Estimates for ideal, clean interfaces

| compound | method | remark | result |
|---|---|---|---|
| hexagonal MoC(10-10)/hexagonal Ta2AlC(0001) | estimated r²SCAN+rVV10 | - | interface separation energy 6.15 J m-2 |
| interface between Ta(110) and W5Si3-type Mo5Si3(101) | estimated r²SCAN+rVV10 | this method has passed no lab check, and failed one on pairs that react | work of interfacial separation per unit area 4.76 J m-2 |
| CrB-type TaB(001)/orthorhombic CaSO4(001) | estimated r²SCAN+rVV10 | this method failed a lab check: work of separation | interface separation energy 0.84 J m-2 |
| P63/mmc Cd(0001) on Pm-3m YPt3(100) | estimated r²SCAN+rVV10 | - | interface separation energy 2.9 J m-2 |
| antiperovskite Ti3InN(100)/L10 NbIr(110) | estimated r²SCAN+rVV10 | - | interface separation energy 4.2 J m-2 |
| B2 TbMg(100)/hexagonal Zr3Al3C5(0001) | estimated r²SCAN+rVV10 | - | interface separation energy 2.59 J m-2 |
| rhombohedral PdCoO2(01-12)/cubic Cs2TeCl6(110) | estimated r²SCAN+rVV10 | this method failed a lab check: work of separation | interface separation energy 0.42 J m-2 |
| Pm-3m ScPd3(100) on Pnma Ir2Si(001) | estimated r²SCAN+rVV10 | - | interface separation energy 3.92 J m-2 |
| fcc Al(111)/orthorhombic RuGa2(001) | estimated r²SCAN+rVV10 | this method failed a lab check: work of separation | interface separation energy 3.11 J m-2 |
| trigonal TiTe2(0001)/cubic CeO2(111) | estimated r²SCAN+rVV10 | this method failed a lab check: work of separation | interface separation energy 0.47 J m-2 |
| cubic Cu3Au(100)/tetragonal Nb3Si(100) | estimated r²SCAN+rVV10 | - | interface separation energy 3.83 J m-2 |
| tetragonal FePt(101)/cubic RbCl(110) | estimated r²SCAN+rVV10 | this method failed a lab check: work of separation | interface separation energy 0.47 J m-2 |
| C40 NbGe2(10-10)/cubic FeNi3(100) | estimated r²SCAN+rVV10 | - | interface separation energy 3.91 J m-2 |
| P-3m1 MgBr2(0001) on P63/mmc TlInS2(0001) | estimated r²SCAN+rVV10 | - | interface separation energy 0.18 J m-2 |
| hexagonal Ta4AlC3(0001)/orthorhombic Y3Ge5(011) | estimated r²SCAN+rVV10 | - | interface separation energy 3.56 J m-2 |
| monoclinic In2Ge2O7(010)/trigonal BaMg2P2(0001) | estimated r²SCAN+rVV10 | - | interface separation energy 1.94 J m-2 |
| bcc Ta(110)/orthorhombic ZnSb(001) | estimated r²SCAN+rVV10 | this method failed a lab check: work of separation | interface separation energy 2.39 J m-2 |
| interface between Cd(0001) and S-terminated 211 MAX-type Ti2SC(0001) | estimated r²SCAN+rVV10 | this method has passed no lab check, and failed one on pairs that react | work of interfacial separation per unit area 1.22 J m-2 |
| interface between Re(0001) and SiC(11−20) (4H type) | estimated r²SCAN+rVV10 | this method failed its lab check | work of interfacial separation per unit area 4.03 J m-2 |
| R-3m B6O(10-11) on Pnma SnS(100) | estimated r²SCAN+rVV10 | - | interface separation energy 1.63 J m-2 |
| Fm-3m Pb(100) on P63/mmc BaNiO3(11-20) | estimated r²SCAN+rVV10 | this method failed a lab check: work of separation | interface separation energy 0.99 J m-2 |
| Pnma Pt3Ge2(001) on I4/mmm Ba2PbO4(112) | estimated r²SCAN+rVV10 | this method failed a lab check: work of separation | interface separation energy 1.29 J m-2 |
| interface between Ca(001) and orthorhombic perovskite-type NaTaO3(010) | estimated r²SCAN+rVV10 | this method failed a lab check: a work of adhesion's change between two substrates | work of interfacial separation per unit area 1.05 J m-2 |
| tetragonal MoSi2(001)/orthorhombic GeF2(011) | estimated r²SCAN+rVV10 | this method failed a lab check: work of separation | interface separation energy 0.97 J m-2 |
| orthorhombic ZrSi(001)/trigonal Sc2C(0001) | estimated r²SCAN+rVV10 | - | interface separation energy 2.4 J m-2 |
| MAX-phase Ti2GaN(0001)/MoSi2-type TaNi2(110) | estimated r²SCAN+rVV10 | - | interface separation energy 5.02 J m-2 |
| cubic BaF2(110)/monoclinic PbTi3O7(100) | estimated r²SCAN+rVV10 | - | interface separation energy 0.45 J m-2 |
| CaCu5-type YCo5(11-21)/bcc Mo(100) | estimated r²SCAN+rVV10 | - | interface separation energy 4.58 J m-2 |
| Fm-3m SrF2(110) on R-3m B(11-20) | estimated r²SCAN+rVV10 | - | interface separation energy 1.16 J m-2 |
| I41/amd WB(001) on P21/m TaSe3(10-1) | estimated r²SCAN+rVV10 | - | interface separation energy 0.84 J m-2 |
| interface between TiAl(101) and MnP-type NiSi(111) | estimated r²SCAN+rVV10 | this method has passed no lab check, and failed one on pairs that react | work of interfacial separation per unit area 3.42 J m-2 |
| P63/mmc Hf(10-10) on Cmcm BaZnOS(110) | estimated r²SCAN+rVV10 | this method failed a lab check: work of separation | interface separation energy 3.1 J m-2 |